According to ML-r2SCAN with HSE06 band edges, Mg on Te's site in Te2(SeO4)3 (P21/c) (remark: further charges may be stable) has a (0/-1) thermodynamic transition level above the valence band edge of 1.23 eV.

At the ML-r2SCAN with HSE06 band edges level, S replacing F in SrNiF₆ (strontium nickel fluoride) (R3̄m, #166) (remark: further charges may be stable) shows a (0/-1) thermodynamic transition level above the valence band edge of 3.66 eV.

At the ML-r2SCAN+rVV10 with HSE06 band edges level, O replacing P in Ba₃Al₂P₄ (barium aluminum phosphide) (C2/c, #15) (remark: further charges may be stable) shows a (0/-1) thermodynamic transition level above the valence band edge of 1.74 eV.

At the ML-r2SCAN+rVV10 with HSE06 band edges level, Fe on In's site in InP (F-43m) (remark: further charges may be stable) shows a (0/-1) thermodynamic transition level above the valence band edge of 0.89 eV.

According to ML-HSE, F vacancy in CaCoF5 (C2221) (remark: further charges may be stable) has a (0/-1) thermodynamic transition level above the valence band edge of 4.46 eV.

At the ML-r2SCAN with HSE06 band edges level, Ni on Ga's site in GaSbO4 (P2/c) (remark: further charges may be stable) shows a (0/-1) thermodynamic transition level above the valence band edge of 2.05 eV.

At the ML-HSE level, a Si vacancy in In₂SiS₅ (Cmc2₁, #36) (remark: further charges may be stable) shows a (0/-1) thermodynamic transition level above the valence band edge of 1.71 eV.

At the ML-HSE level, As on Se's site in ZrSe3 (P21/m) (remark: further charges may be stable) shows a (0/-1) thermodynamic transition level above the valence band edge of 0.54 eV.

According to ML-HSE, Ta on Hf's site in Ba2HfO4 (I4/mmm) (remark: further charges may be stable) has a (0/-1) thermodynamic transition level above the valence band edge of 4.82 eV.

According to ML-r2SCAN+rVV10 with HSE06 band edges, a native Be interstitial in CdBeTe₂ (cadmium beryllium telluride) (I4̄2d, #122) (remark: further charges may be stable) has a (0/-1) thermodynamic transition level above the valence band edge of 2.15 eV.

At the ML-HSE level, Al replacing Si in Be₂Si₂AsP₃ (C2, #5) (remark: further charges may be stable) shows a (0/-1) thermodynamic transition level above the valence band edge of 0.04 eV.

According to ML-DD-RSH-CAM, a Na vacancy in NaRbScS₃ (sodium rubidium scandium sulfide) (Cmcm, #63) (remark: further charges may be stable) has a (0/-1) thermodynamic transition level above the valence band edge of 1.02 eV.